1. amorphous Se0.57Te0.38Ga0.05: ML-r²SCAN+rVV10 (remark: a learned potential made the glass) per-atom formation energy 0.03 eV atom⁻¹
2. amorphous Co0.89B0.07Mo0.04: ML-r²SCAN (remark: a learned potential made the glass) per-atom formation energy 0.12 eV atom⁻¹
3. amorphous Sn0.39Ga0.26In0.21Ge0.14O1.77: ML-r²SCAN+rVV10 (remark: a learned potential made the glass) per-atom formation energy -1.81 eV atom⁻¹
4. amorphous Al90Y10 at 2.369 g/cm³: ML-r²SCAN+rVV10 (remark: a learned potential made the glass) per-atom formation energy 0.04 eV atom⁻¹
5. amorphous Te0.58P0.42: ML-r²SCAN+rVV10 (remark: a learned potential made the glass) per-atom formation energy 0.17 eV atom⁻¹
6. amorphous Fe0.75Ni0.17B0.08: ML-r²SCAN (remark: a learned potential made the glass) per-atom formation energy 0.08 eV atom⁻¹
7. amorphous C0.64Si0.17B0.15O0.04 (2.525 g/cm3): ML-r²SCAN+rVV10 (remark: a learned potential made the glass) per-atom formation energy 0.27 eV atom⁻¹
8. amorphous Hf0.68La0.14Si0.11Zr0.07O1.93: ML-r²SCAN+rVV10 (remark: a learned potential made the glass) per-atom formation energy -3.67 eV atom⁻¹